ML-HSE06 hybrid DFT predicts that substitutional Au on the Cd site (AuCd) in CdZn3Te4 (cadmium zinc telluride) (space group P-43m, cubic) (remark: further charges may be stable) has a (−/0) CTL above the VBM of 0.4 eV. ML-HSE06 hybrid DFT predicts that an O vacancy (VO) in C3H7FeN2O2S (space group P-1, triclinic) (remark: further charges may be stable) has a (−/0) CTL above the VBM of 2.9 eV. ML-DD-RSH-CAM gives substitutional Sc on the Y site (ScY) in YAl4N5 (yttrium aluminum nitride) (space group R3m, rhombohedral) (remark: further charges may be stable) a (−/0) CTL above the VBM of 3.8 eV. ML-HSE06 hybrid DFT gives substitutional Ge on the As site (GeAs) in As2 Ca1 O6 (space group P-31m, trigonal) (remark: further charges may be stable) a (−/0) CTL above the VBM of 1.2 eV. ML-DD-RSH-CAM gives substitutional Mo on the O site (MoO) in Ca1 O8 Te1 Zr2 (space group Cmmm, orthorhombic) (remark: further charges may be stable) a (−/0) CTL above the VBM of 4.4 eV. ML-r²SCAN with HSE06 band edges predicts that a F vacancy (Vac(F)) in RbVF3 (rubidium vanadium fluoride) (space group P63/mmc, hexagonal) (remark: further charges may be stable) has a (−/0) CTL above the VBM of 3.5 eV. ML-DD-RSH-CAM gives Ir on Ga's site in Ga2O3 (space group Cc) (remark: further charges may be stable) a (−/0) CTL above the VBM of 5.6 eV. ML-r²SCAN with HSE06 band edges predicts that substitutional Li on the Hg site (LiHg) in Hg5Zn3S8 (mercury zinc sulfide) (space group I-4m2, tetragonal) (remark: further charges may be stable) has a (−/0) CTL above the VBM of 0.0 eV. ML-r²SCAN+rVV10 with HSE06 band edges predicts that substitutional Li on the Cd site (LiCd) in CdS (cadmium sulfide) (space group P63mc, hexagonal) (remark: further charges may be stable) has a (−/0) CTL above the VBM of 0.3 eV. ML-HSE06 hybrid DFT predicts that a K vacancy (VK) in CsKAuP (cesium potassium gold phosphide) (space group P21/m, monoclinic) (remark: further charges may be stable) has a (−/0) CTL above the VBM of 0.2 eV. ML-r²SCAN with HSE06 band edges gives a native O interstitial (O(i)) in SrAg2O2 (strontium silver oxide) (space group I41/amd, tetragonal) (remark: further charges may be stable) a (−/0) CTL above the VBM of 1.6 eV. ML-DD-RSH-CAM gives a N vacancy (VN) in Ge1 N4 Ti1 Zn2 (space group I-4, tetragonal) (remark: further charges may be stable) a (−/0) CTL above the VBM of 3.3 eV. ML-DD-RSH-CAM predicts that substitutional Cl on the O site (ClO) in ZnO2 (zinc oxide) (space group Pa-3, cubic) (remark: further charges may be stable) has a (−/0) CTL above the VBM of 2.9 eV. ML-r²SCAN with HSE06 band edges gives a native As interstitial (As(i)) in As4 Si3 (space group P63/m, hexagonal) (remark: further charges may be stable) a (−/0) CTL above the VBM of 0.8 eV. ML-DD-RSH-CAM predicts that Te on F's site in AlF3 (space group R-3c) (remark: further charges may be stable) has a (−/0) CTL above the VBM of 8.8 eV. ML-HSE06 hybrid DFT gives antisite Sc on the O sublattice (ScO) in Sc4Ga2O9 (scandium gallium oxide) (space group P21/c, monoclinic) (remark: further charges may be stable) a (−/0) CTL above the VBM of 4.6 eV. ML-HSE06 hybrid DFT predicts that the H interstitial (H(i)) in C2 N2 S2 Sr1 (space group C2/c, monoclinic) (remark: further charges may be stable) has a (−/0) CTL above the VBM of 2.7 eV. ML-r²SCAN with HSE06 band edges gives substitutional H on the Li site (HLi) in LiAlO2 (lithium aluminum oxide) (space group I-42d, tetragonal) (remark: further charges may be stable) a (−/0) CTL above the VBM of 5.6 eV. ML-r²SCAN with HSE06 band edges predicts that N on O's site in BaSr3O4 (space group Cmmm) (remark: further charges may be stable) has a (−/0) CTL above the VBM of 2.4 eV. ML-r²SCAN with HSE06 band edges gives substitutional Cl on the O site (ClO) in In3AlO6 (indium aluminum oxide) (space group R-3, rhombohedral) (remark: further charges may be stable) a (−/0) CTL above the VBM of 3.7 eV. ML-r²SCAN with HSE06 band edges predicts that substitutional Li on the Sr site (LiSr) in H3 N1 O6 Sr2 (space group P-62m, hexagonal) (remark: further charges may be stable) has a (−/0) CTL above the VBM of 2.0 eV. ML-r²SCAN with HSE06 band edges predicts that substitutional K on the Ba site (KBa) in intermetallic Ba2CaBi2 (space group Cmc21, orthorhombic) (remark: further charges may be stable) has a (−/0) CTL above the VBM of 0.0 eV. ML-r²SCAN with HSE06 band edges predicts that substitutional O on the F site (OF) in Ba1 F6 Ge1 (space group R-3m, rhombohedral) (remark: further charges may be stable) has a (−/0) CTL above the VBM of 4.3 eV. ML-HSE06 hybrid DFT gives a Na vacancy (VNa) in NaAlFeS3 (sodium aluminum iron sulfide) (space group P21/m, monoclinic) (remark: further charges may be stable) a (−/0) CTL above the VBM of 0.3 eV.